RuP2 (101) on top of MoSe2 (0001) / ML-r2SCAN+rVV10 with HSE06 band edges / hole barrier from the film into the substrate 0.16 eV